Machine-learning estimates, not calculations

compound, space group, system, functional, result
wurtzite AlN, -, Mn on Al's site next to Se on N's site, surrogate HSE06, energy gain upon Mn_Al(+2) + Se_N(+1) → Mn_Al–Se_N(+3) -0.48 eV
θ-Al2O3, -, nearest-neighbour configuration of an interstitial Co atom and a single Cl interstitial, ML-predicted HSE06, fixed-charge binding energy (q = +3) -0.83 eV
zinc-blende GaAs, -, Ba on Ga's site next to interstitial Li, surrogate HSE06, complex binding energy with E_F at mid-gap 0.53 eV
monoclinic HfO2, P21/c, complex of the N interstitial and As substituting for Hf at nearest-neighbour separation, surrogate HSE06, energy released by the reaction As_Hf(+1) + N_i(+2) → As_Hf–N_i(+3) 0.4 eV
4H-SiC, "P63mc, no. 186", complex formed by a vanadium interstitial and a Ni interstitial, ML-predicted HSE06, binding energy (energy cost of separating the pair) for neutral pair from neutral constituents 1.05 eV
diamond cubic Si, -, interstitial Be next to interstitial H, estimated HSE06, binding energy evaluated at the conduction band's bottom 1.05 eV
anatase TiO2, -, Ga-on-Ti substitution in the first coordination shell of Fe at a site normally held by Ti, estimated HSE06, "binding energy, neutral complex from neutral partners 0.63 eV"
hafnon (HfSiO4), -, Si vacancy beside La in place of one Hf atom, ML-predicted HSE06, binding energy (positive if they attract) (La_Hf(0) + v_Si(0) → La_Hf–v_Si(0)) 1.48 eV
InGaZnO4, P2/m, "O-on-Ga substitution with Re on the Ga sublattice as its nearest neighbour, an ordered alloy", estimated HSE06, binding energy associated with O_Ga(0) + Re_Ga(+1) → O_Ga–Re_Ga(+1) 1.56 eV
diamond-cubic Ge, Fd-3m, carbon atom at an interstitial site paired with a lithium interstitial, estimated HSE06, binding energy with pair and constituents neutral 1.03 eV
beta-Si3N4, P63/m, first-neighbour pair formed by a single Si interstitial and substitutional Sr on the Si site, ML-estimated HSE06, fixed-charge binding energy for Sr_Si(-2) + Si_i(-2) → Sr_Si–Si_i(-4) -0.8 eV
cubic Y2O3, Ia-3, C atom occupying an Y site paired with S on the O site, ML-predicted HSE06, fixed-charge binding energy (q = +5) 2.06 eV
zinc-blende ZnS, -, nearest-neighbor pair of substitutional Fe on the Zn sublattice and Ca on the Zn site, surrogate HSE06, neutral complex dissociation energy 0.12 eV
monoclinic ZrO2, -, Cu substituting for Zr next to P occupying one Zr site, ML-HSE06, E_B (neutral) 4.43 eV
MgO, Fm-3m, cadmium atom occupying a magnesium site paired with a Cu_i interstitial, ML-estimated HSE06, binding energy for E_F pinned at the valence band's top -0.97 eV
α-quartz SiO2, -, first-neighbour pair formed by a single Sc atom replacing Si and C substituting for Si, estimated HSE06, binding energy (positive if they attract) (between neutral defects) 1.47 eV
rutile SnO2, P42/mnm, "Be on Sn's site next to interstitial vanadium (V, which isn't a vacancy)", ML-predicted HSE06, binding energy (positive if they attract) (Be_Sn(-2) + vanadium_i(+3) → Be_Sn–vanadium_i(+1)) 4.34 eV
tetragonal SrTiO3, -, As_Sr substitutional defect with the K-on-Ti substitution as its nearest neighbour, ML-predicted HSE06, charge-neutral pair binding energy 3.15 eV
β-Ga2O3, C2/m, C in place of one O atom paired with a N interstitial, ML-estimated HSE06, reaction energy gain for C_O(+2) + N_i(+1) → C_O–N_i(+3) 2.92 eV
bulk 2H-WSe2, -, Cl_i interstitial paired with a Mn interstitial, ML-HSE06, defect-pair binding energy for Cl_i(+1) + Mn_i(+1) → Cl_i–Mn_i(+2) 0.45 eV
rutile GeO2, -, complex of an In atom occupying a Ge site and a Na_i interstitial, surrogate HSE06, binding energy for In_Ge(0) + Na_i(+1) → In_Ge–Na_i(+1) 0.22 eV
2H-MoS2, P63/mmc, one Br atom in place of a host S atom and the O-on-S substitution on neighbouring sites, ML-predicted HSE06, Fermi-level-dependent binding energy at the conduction band's bottom 0.1 eV
wurtzite GaN, P63mc, B on Ga's site next to Mo on Ga's site, surrogate HSE06, pair binding energy at total charge +1 0.26 eV
wurtzite BeO, -, 1NN complex of a single Sc atom replacing Be with Be at a site normally held by O, ML-HSE06, binding energy (positive if they attract) (Be_O(-2) + Sc_Be(+1) → Be_O–Sc_Be(-1)) 3.68 eV